Estimates, from a fitted model

The ML-estimated a lattice parameter of Fe15Ge4 (space group I-43d) is 4.430 Å. The ML-estimated a lattice parameter of YbNi3 (space group R-3m) is 5.378 Å.